- BaNd₂S₄ (Pnma), Ba-site vacancy (V_Ba), in the growth environment that most promotes this defect: ML-r2SCAN with HSE06 band edges (remark: further charges may be stable) defect formation enthalpy with the Fermi energy at midgap 1.11 eV
- ferroelectric orthorhombic zirconium dioxide, Mo atom occupying a Zr lattice site (Mo_Zr): an ML model of the study of a defect (r2SCAN, against HSE06's band edges) (remark: further charges may be stable) defect formation enthalpy at mid-gap EF under the growth conditions most favourable to the defect 0.81 eV
- PbSc₂Se₄ (Pnma), Er atom occupying a Sc lattice site (Er_Sc), in the growth environment that most promotes this defect: ML-r2SCAN+rVV10 with HSE06 band edges (remark: further charges may be stable) defect formation enthalpy with the Fermi energy at midgap 0.08 eV
- Ta2O5 (C2/c), interstitial Ta, in the growth that favours it most: ML-r2SCAN with HSE06 band edges (remark: further charges may be stable) defect formation enthalpy with the Fermi energy at midgap -2.72 eV
- CaZrS₃ (calcium zirconium sulfide) (Pnma), H interstitial defect (Hᵢ), in the growth environment that most promotes this defect: ML-r2SCAN with HSE06 band edges (remark: further charges may be stable) defect formation enthalpy with the Fermi energy at midgap 0.83 eV
- C₈H₄MnO₄ (P2/c), native C interstitial (Cᵢ), in the growth environment that most promotes this defect: ML-r2SCAN with HSE06 band edges (remark: further charges may be stable) defect formation enthalpy with the Fermi energy at midgap 3.45 eV
- ZnO (zinc(II) oxide) (Fm3̄m), Ni interstitial defect (Niᵢ): an ML model of the study of a defect (r2SCAN, against HSE06's band edges) (remark: further charges may be stable) defect formation enthalpy at mid-gap EF under the growth conditions most favourable to the defect 2.23 eV
- monoclinic barium magnesium disilicate, La atom occupying a Ba lattice site (La_Ba), in the growth environment that most promotes this defect: ML-r2SCAN with HSE06 band edges (remark: further charges may be stable) defect formation enthalpy with the Fermi energy at midgap -0.89 eV
- BeN₂ (beryllium dinitride) (C2/c), C atom occupying a N lattice site (C_N): an ML model of the study of a defect (r2SCAN, against HSE06's band edges) (remark: further charges may be stable) defect formation enthalpy at mid-gap EF under the growth conditions most favourable to the defect 1.64 eV
- Al₁₃AsP₁₀Se₃ (P3), Si atom occupying a P lattice site (Si_P): an ML model of the study of a defect (r2SCAN+rVV10, against HSE06's band edges, with one trapped carrier's self-interaction removed) (remark: further charges may be stable) defect formation enthalpy at mid-gap EF under the growth conditions most favourable to the defect 0.90 eV
- Cu2InAlSe4 (I-4), Y on Cu's site, in the growth that favours it most: ML-r2SCAN+rVV10 with HSE06 band edges (remark: further charges may be stable) defect formation enthalpy with the Fermi energy at midgap 2.23 eV
- MgCr₂O₇ (magnesium dichromate) (P2₁), native O interstitial (Oᵢ), in the growth environment that most promotes this defect: ML-r2SCAN+rVV10 with HSE06 band edges (remark: further charges may be stable) defect formation enthalpy with the Fermi energy at midgap 2.10 eV
- InSb (indium(III) antimonide) (P6₃mc), Zn atom occupying an In lattice site (Zn_In): an ML model of the study of a defect (r2SCAN+rVV10, against HSE06's band edges) (remark: further charges may be stable) defect formation enthalpy at mid-gap EF under the growth conditions most favourable to the defect 0.09 eV
- cubic BN (F-43m, no. 216), substitutional copper impurity at the boron site: an ML model of the study of a defect (r2SCAN, against HSE06's band edges) (remark: further charges may be stable) defect formation enthalpy at mid-gap EF under the growth conditions most favourable to the defect 6.66 eV
- YAgSnSe₃ (Cmcm), Y-site vacancy (V_Y), in the growth environment that most promotes this defect: ML-r2SCAN with HSE06 band edges (remark: further charges may be stable) defect formation enthalpy with the Fermi energy at midgap 0.23 eV
- Zn₃TeSe₂ (Cc), B interstitial defect (Bᵢ), in the growth environment that most promotes this defect: ML-r2SCAN+rVV10 with HSE06 band edges (remark: further charges may be stable) defect formation enthalpy with the Fermi energy at midgap 4.28 eV
- BaCdB2O5 (C2), B on Ba's site, in the growth that favours it most: ML-r2SCAN with HSE06 band edges (remark: further charges may be stable) defect formation enthalpy with the Fermi energy at midgap 2.56 eV
- RuGe (P2₁3), As interstitial defect (Asᵢ): an ML model of the study of a defect (r2SCAN, against HSE06's band edges) (remark: further charges may be stable) defect formation enthalpy at mid-gap EF under the growth conditions most favourable to the defect 4.41 eV
- SrCuSF (P4/nmm), O atom occupying a F lattice site (O_F), in the growth environment that most promotes this defect: ML-r2SCAN with HSE06 band edges (remark: further charges may be stable) defect formation enthalpy with the Fermi energy at midgap -0.11 eV
- AuIn2GaO5 (P-6m2), interstitial H: an ML model of the study of a defect (r2SCAN, against HSE06's band edges) (remark: further charges may be stable) defect formation enthalpy at mid-gap EF under the growth conditions most favourable to the defect 1.18 eV
- InBO3 (R-3c), interstitial H: an ML model of the study of a defect (r2SCAN, against HSE06's band edges) (remark: further charges may be stable) defect formation enthalpy at mid-gap EF under the growth conditions most favourable to the defect 0.75 eV
- Al₂SbAs (I4̄2d), Mg atom occupying an Al lattice site (Mg_Al): an ML model of the study of a defect (r2SCAN+rVV10, against HSE06's band edges) (remark: further charges may be stable) defect formation enthalpy at mid-gap EF under the growth conditions most favourable to the defect 0.41 eV
- Na₃PS₄ (sodium thiophosphate) (Pmn2₁), H interstitial defect (Hᵢ), in the growth environment that most promotes this defect: ML-r2SCAN with HSE06 band edges (remark: further charges may be stable) defect formation enthalpy with the Fermi energy at midgap 1.75 eV
- Sn₃O₄ (tritin tetroxide) (P2₁/c), Li atom occupying a Sn lattice site (Li_Sn): an ML model of the study of a defect (r2SCAN+rVV10, against HSE06's band edges) (remark: further charges may be stable) defect formation enthalpy at mid-gap EF under the growth conditions most favourable to the defect 1.11 eV
- SiO₂ (silicon dioxide) (I4̄2d), native O interstitial (Oᵢ), in the growth environment that most promotes this defect: ML-r2SCAN with HSE06 band edges (remark: further charges may be stable) defect formation enthalpy with the Fermi energy at midgap 3.39 eV
- Sc5UTl3Te5S6 (C2/m), Sc vacancy, in the growth that favours it most: ML-r2SCAN+rVV10 with HSE06 band edges (remark: further charges may be stable) defect formation enthalpy with the Fermi energy at midgap 0.90 eV
- Ba₂TiTe₄ (P2₁/m), native Ti interstitial (Tiᵢ), in the growth environment that most promotes this defect: ML-r2SCAN+rVV10 with HSE06 band edges (remark: further charges may be stable) defect formation enthalpy with the Fermi energy at midgap 1.55 eV
- Ga₇InAs₈ (F4̄3m), As on the In site (As_In), in the growth environment that most promotes this defect: ML-r2SCAN with HSE06 band edges (remark: further charges may be stable) defect formation enthalpy with the Fermi energy at midgap 1.13 eV
- InAlO3 (Pnma), interstitial Zn: an ML model of the study of a defect (r2SCAN, against HSE06's band edges, with one trapped carrier's self-interaction removed) (remark: further charges may be stable) defect formation enthalpy at mid-gap EF under the growth conditions most favourable to the defect 2.90 eV
- Zn₄BeS₅ (I4̄m2), Ga atom occupying a Be lattice site (Ga_Be), in the growth environment that most promotes this defect: ML-r2SCAN with HSE06 band edges (remark: further charges may be stable) defect formation enthalpy with the Fermi energy at midgap 0.03 eV
- LaGaO₃ (lanthanum gallate) (C2/m), Cu interstitial defect (Cuᵢ): an ML model of the study of a defect (r2SCAN, against HSE06's band edges) (remark: further charges may be stable) defect formation enthalpy at mid-gap EF under the growth conditions most favourable to the defect 1.85 eV
- BaCuScSe₃ (Cmcm), Sc-site vacancy (V_Sc), in the growth environment that most promotes this defect: ML-r2SCAN with HSE06 band edges (remark: further charges may be stable) defect formation enthalpy with the Fermi energy at midgap 0.81 eV